Estimated by a model fitted to DFT

Q: What does ML-r²SCAN+rVV10 give for TaSe3 (001) on KErS2 (0001) (remark: this method failed a lab check: work of separation)?
A: The work of separation is 0.37 J/m².

Q: What does ML-r²SCAN+rVV10 give for CsBr (110) on Sr4P2O (101)?
A: The work of separation is 0.4 J/m².

Q: What does ML-r²SCAN+rVV10 give for P63/mcm Hf5Al3N(10-11) on P63/mcm Zr5Al3C(10-11)?
A: The work of separation is 3.6 J/m².

Task: estimate the ML-r²SCAN+rVV10 result for Fd-3m Si(110) on F-43m YNiSb(110).
Answer: work of separation 2.21 J/m²

Task: estimate the ML-r²SCAN+rVV10 result for Ag2F (01-11) on V8N (110).
Answer: work of separation 3.54 J/m²

Q: What does ML-r²SCAN+rVV10 give for FeAl6 (111) on FeNi (001)?
A: The work of separation is 3.56 J/m².

Q: What does ML-r²SCAN+rVV10 give for P63/mmc Re(10-10) on C2/c LaNbO4(110) (remark: this method failed a lab check: work of separation)?
A: The work of separation is 1.27 J/m².

Q: What does ML-r²SCAN+rVV10 give for Mo (111) on Hf5Si3 (10-11)?
A: The work of separation is 4.06 J/m².

Q: What does ML-r²SCAN+rVV10 give for Dy (10-11) on Er (0001)?
A: The work of separation is 2.2 J/m².

Q: What does ML-r²SCAN+rVV10 give for NbFeSb (110) on Ba2NF (10-14)?
A: The work of separation is 1.49 J/m².

Task: estimate the ML-r²SCAN+rVV10 result for CuAu (101)/α-cristobalite-type SiO2 (001) (remark: this method failed a lab check: a work of adhesion's change between two substrates).
Answer: work of separation 1.35 J/m²

Task: estimate the ML-r²SCAN+rVV10 result for KMgF3 (110) on BaSnO3 (110).
Answer: work of separation 2.25 J/m²

Q: What does ML-r²SCAN+rVV10 give for Ni3Sn4 (001) on AgGaS2 (101) (remark: this method failed a lab check: work of separation)?
A: The work of separation is 1.08 J/m².

Q: What does ML-r²SCAN+rVV10 give for Sb2TeSe2 (0001) on RuAl2 (001)?
A: The work of separation is 0.95 J/m².

Q: What does ML-r²SCAN+rVV10 give for NbC (100) on Hf (10-11)?
A: The work of separation is 3.74 J/m².

Q: What does ML-r²SCAN+rVV10 give for V3Ge (100) on TaTe4 (100)?
A: The work of separation is 2.46 J/m².